- amorphous Se-Sb-Te-Ge (34 at.% Sb, 17 at.% Te and 6 at.% Ge, balance Se): an ML model of a learned potential mass per unit volume 5.22 g cm⁻³